Estimates for ideal, clean interfaces

At the ML-estimated r²SCAN+rVV10 level, a film of hexagonal Tb (0001) on rhombohedral RbLaO2 (0001) (remark: this method failed a lab check: work of separation) shows an interface separation energy of 0.13 J/m2. According to ML-estimated r²SCAN+rVV10, P63/mmc Lu(10-10) on P212121 BaGeO3(001) (remark: this method failed a lab check: work of separation) has an interface separation energy of 1.53 J/m2.